Properties predicted by machine learning for known or invented materials:

Calculations on MgLaNS (R3m) (at T = 300 K) with ML-DFT-r2SCAN yield a lattice thermal conductivity at a crystallite size of 100 nm of 4.04 W m⁻¹ K⁻¹.
With ML-r2SCAN+rVV10, we obtain for Sb₂SiSe₂ (C2/m) (at T = 300 K) a lattice thermal conductivity at a crystallite size of 100 nm of 1.75 W m⁻¹ K⁻¹.
Calculations on ScGaHfO₅ (P4̄m2) (at T = 300 K) with ML-DFT-r2SCAN yield a lattice thermal conductivity at a crystallite size of 100 nm of 5.5 W m⁻¹ K⁻¹.
Calculations on CaFeOSe (Pnma) (at T = 300 K) with ML-DFT-r2SCAN yield a lattice thermal conductivity at a crystallite size of 100 nm of 3.27 W m⁻¹ K⁻¹.
With ML-DFT-r2SCAN, we obtain for FeCN₂ (R3̄m) (at T = 300 K) a lattice thermal conductivity at a crystallite size of 100 nm of 8.2 W m⁻¹ K⁻¹.
Calculations on Sr₄Se₃Te (R3̄m) (at T = 300 K) with ML-r2SCAN+rVV10 yield a lattice thermal conductivity at a crystallite size of 100 nm of 5.1 W m⁻¹ K⁻¹.
With ML-DFT-r2SCAN, we obtain for Nd₃MoO₆(NO₃) (P6₃) (at T = 300 K) a lattice thermal conductivity at a crystallite size of 100 nm of 1.57 W m⁻¹ K⁻¹.
Calculations on GdCr₃(AlO₃)₄ (R32) (at T = 300 K) with ML-r2SCAN+U yield a lattice thermal conductivity at a crystallite size of 100 nm of 7.4 W m⁻¹ K⁻¹.
Calculations on Mg₃CuH₇ (P3̄m1) (at T = 300 K) with ML-r2SCAN+rVV10 yield a lattice thermal conductivity at a crystallite size of 100 nm of 3.25 W m⁻¹ K⁻¹.
Calculations on La₃NS₃ (Pnma) (at T = 300 K) with ML-DFT-r2SCAN yield a lattice thermal conductivity at a crystallite size of 100 nm of 1.62 W m⁻¹ K⁻¹.
With ML-r2SCAN+U, we obtain for Bi₂UO₆ (P3̄1m) (at T = 300 K) a lattice thermal conductivity at a crystallite size of 100 nm of 2.46 W m⁻¹ K⁻¹.
Calculations on YbTb₃(BO₃)₄ (R32) (at T = 300 K) with ML-DFT-r2SCAN yield a lattice thermal conductivity at a crystallite size of 100 nm of 1.85 W m⁻¹ K⁻¹.
With ML-DFT-r2SCAN, we obtain for SrGaTaO₅ (C2/c) (at T = 300 K) a lattice thermal conductivity at a crystallite size of 100 nm of 3.06 W m⁻¹ K⁻¹.
Calculations on K2TlGaS4 (P-6) (at 300 K) with ML-r2SCAN+rVV10 yield a lattice thermal conductivity at a crystallite size of 100 nm of 0.70 W m⁻¹ K⁻¹.
Calculations on Fr₂IrBr₄Cl₂ (I4/mmm) (at T = 300 K) with ML-r2SCAN+rVV10 yield a lattice thermal conductivity at a crystallite size of 100 nm of 0.51 W m⁻¹ K⁻¹.
With ML-DFT-r2SCAN, we obtain for Nb2PtRuSn2 (I-42d) (at 300 K) a lattice thermal conductivity at a crystallite size of 100 nm of 6.1 W m⁻¹ K⁻¹.